## ScFe2Ni2P12 (space group Im-3)
ML-r²SCAN results
interband ε2 (1 eV): 8.1